README: all listed values are machine-learned estimates of what the stated method would give and should not be cited as calculations or measurements. Some random noise has been added.

The table lists the surrogate r2SCAN+rVV10 relaxed work of separation (cost per unit area of detaching the film, with the impurity on the more favourable face) for a layer of Co(0001) on a substrate of SrO-ended SrTiO3(001) (cubic perovskite structure) with O at 13.2 atoms per nm² sandwiched between them (remark: this method failed a lab check: a work of adhesion's change between two substrates) as 0.8 J/m2.
The entry for SrTiO3 containing the P-on-O substitution and the Nb_i defect as nearest neighbours records the surrogate HSE06 pairing energy (isolated neutral defects minus neutral pair, positive if bound) as 3.9 eV.
For the N-on-Si substitution located at the SiGe(001)/La5Si3 boundary (remark: an idealized interface), the segregation energy per atom (most stable interface position minus a position inside the semiconductor) expected from surrogate r2SCAN is -3.7 eV.
If surrogate r2SCAN+rVV10 is used for an overlayer of Nb(110) on Zr-ended orthorhombic perovskite-type CaZrO3(010) with 11.7 atoms of Mn per square nanometre at the buried interface (remark: this method failed a lab check: a work of adhesion's change between two substrates), the resulting work of adhesion (energy per area to part the interface into relaxed surfaces, leaving the impurity where the energy is lower) is 2.0 J/m2.
Q: What is the surrogate r2SCAN+rVV10 relaxed separation work (lower of the values for leaving the impurity on the film or on the substrate) for Sn(100) on β-YF3-type YF3(010) with an amount of P equivalent to 1.17 ML where the two meet (remark: this method failed a lab check: a work of adhesion's change between two substrates)? A: 0.4 J/m².
For Ag(111)/rock salt-type VN(001) with 3.6e14 Cl atoms per square centimetre between film and substrate (remark: this method has passed no lab check, and failed one on pairs that react), the film-substrate work of separation (including relaxation, with the impurity remaining on the surface where it is more stable) expected from surrogate r2SCAN+rVV10 is 1.0 J/m2.
The pair binding energy (neutral charge states, negative if unbound) that surrogate HSE06 assigns to a single C interstitial as a nearest neighbour of a single Ni interstitial in silicon is 1.28 eV.
Method: surrogate r2SCAN+rVV10; property: interfacial work of separation; structure: an overlayer of TiAl(101) on Ti-ended Mn5Si3-type Ti5Si3(10-11) with F at a dose of 1.1e15 cm^-2 at the buried interface (remark: this method has passed no lab check, and failed one on pairs that react); value: 1.16 J/m².
Surrogate r2SCAN puts the segregation energy (energy change on moving the dopant from inside the semiconductor to its most stable interface site) for the Ti_i defect placed at the Ta-on-Si(001) interface (remark: an idealized interface) at -3.0 eV.
With surrogate r2SCAN, the interfacial segregation energy (energy at the preferred interface site, taking the semiconductor interior as zero) for an extra Zn atom between lattice sites at the plane of contact between Hf3Si2 and Si(111) (remark: an idealized interface) is -2.3 eV.
The surrogate r2SCAN functional places the segregation energy (dopant energy at the best interface site minus that inside the semiconductor) for the Pd interstitial at the interface between MoN and Si(001) (remark: an idealized interface) at -1.84 eV.
Turning to Zn on the Ge sublattice with one Ga atom in place of a host Ge atom as its nearest neighbour in Ge (Fd-3m), the surrogate HSE06 pair binding energy (energy of the isolated neutral defects minus that of the neutral pair) amounts to -0.3 eV.
